YMg3Co [P21/m] / ML-DFT-r2SCAN / volume-normalised absorption cross-section of a small spherical particle in water over 400–700 nm: 17 μm²/μm³
YCu3Fe2 [P6/mmm] / ML-DFT-r2SCAN / volume-normalised absorption cross-section of a small spherical particle in water over 400–700 nm: 18 μm²/μm³
YAuPtIn [P-6m2] / ML-DFT-r2SCAN / volume-normalised absorption cross-section of a small spherical particle in water over 400–700 nm: 23 μm²/μm³
Ca4HfAl2Pt2Rh2 [P-6m2] / ML-DFT-r2SCAN / volume-normalised absorption cross-section of a small spherical particle in water over 400–700 nm: 22 μm²/μm³
CaLaNi4Si2 [P-6m2] / ML-DFT-r2SCAN / volume-normalised absorption cross-section of a small spherical particle in water over 400–700 nm: 24 μm²/μm³
Ta4ZnGeC2 [P-6m2] / ML-DFT-r2SCAN / volume-normalised absorption cross-section of a small spherical particle in water over 400–700 nm: 14 μm²/μm³
YbYSn [P63mc] / ML-DFT-r2SCAN / volume-normalised absorption cross-section of a small spherical particle in water over 400–700 nm: 15 μm²/μm³
LaPt2 [Pmc21] / ML-DFT-r2SCAN / volume-normalised absorption cross-section of a small spherical particle in water over 400–700 nm: 12 μm²/μm³